Output of a DFT surrogate for possibly hypothetical materials

We ran ML-DFT (r2SCAN) on Sr(OH)F [Pmn21] (remark: without LO-TO splitting) and found that its highest optical phonon frequency at Γ is 3641 1/cm.